Calculated results with some random noise added

wurtzite GaN, phosphorus-for-nitrogen substitution paired with a lithium-for-gallium substitution by approximate HSE06 hybrid DFT (remark: Li_Ga–P_N(+4) can rearrange into a lower defect; Li_Ga–P_N(+4) has rearranged away from the named sites; Li_Ga–P_N(+2) can rearrange into a lower defect; Li_Ga–P_N can rearrange into a lower defect) → trap level E_t − E_v (2+/4+) -0.09 eV
monoclinic ZrO2 (P21/c), C on O's site next to Hf on Zr's site by approximate HSE06 hybrid DFT → trap level E_t − E_v (2−/1+) 3.13 eV